| formula | theory | interface energy [J m⁻²] |
|---|---|---|
| VSb2 on InAs(001) | ML-DFT-r2SCAN | 0.70 |